Values estimated by a neural network for real and hypothetical materials.

ML-r2SCAN meta-GGA gives Sr3Zr2Cd6 (space group P-1) an electron-phonon resistivity at 300 K of 109 uOhm cm. ML-r2SCAN meta-GGA predicts that Lu6S5 (space group C2/m) has an electron-phonon resistivity at 300 K of 59 uOhm cm. ML-r2SCAN meta-GGA predicts that Pr2Cd5 (space group Ibam) has an electron-phonon resistivity at 300 K of 69 uOhm cm. ML-r2SCAN meta-GGA gives TaAl6Ir2Pd4 (space group P3m1) an electron-phonon resistivity at 300 K of 17.9 uOhm cm. ML-DFT (PBEsol) gives FeCoSi (space group P-62m) an electron-phonon resistivity at 300 K of 58 uOhm cm. ML-r2SCAN meta-GGA predicts that Ag4ON (space group P-3m1) has an electron-phonon resistivity at 300 K of 35.9 uOhm cm. ML-r2SCAN meta-GGA predicts that HfMg3 (space group P4/mmm) has an electron-phonon resistivity at 300 K of 15.2 uOhm cm. ML-r2SCAN meta-GGA predicts that Tb3Mo4Ge4 (space group Immm) has an electron-phonon resistivity at 300 K of 78 uOhm cm. ML-r2SCAN meta-GGA predicts that Cr2MnC (space group Pnma) has an electron-phonon resistivity at 300 K of 78 uOhm cm. ML-DFT (PBEsol) predicts that Mo2GeN (space group P63/mmc) has an electron-phonon resistivity at 300 K of 37.9 uOhm cm. ML-r2SCAN meta-GGA gives HfCa2N3 (space group Immm) an electron-phonon resistivity at 300 K of 51 uOhm cm. ML-r2SCAN meta-GGA gives CsCu7 (space group Pnma) an electron-phonon resistivity at 300 K of 11.5 uOhm cm. ML-PBEsol with spin–orbit coupling predicts that CoCu3Be8 (space group R3m) has an electron-phonon resistivity at 300 K of 15.3 uOhm cm. ML-PBEsol with spin–orbit coupling gives HfPdAs (space group P-62m) an electron-phonon resistivity at 300 K of 131 uOhm cm. ML-DFT (PBEsol) predicts that SiTiN2 (space group R-3m) has an electron-phonon resistivity at 300 K of 24.2 uOhm cm. ML-r2SCAN meta-GGA predicts that Nb7Zn6B8 (space group P4mm) has an electron-phonon resistivity at 300 K of 26.8 uOhm cm.